# Machine-learning estimates for materials that may not exist

We ran ML-r2SCAN on SiO2 with an AlTc metal gate (remark: a learned potential made the glass) and found that its rigid work of separation is 0.8 J m-2.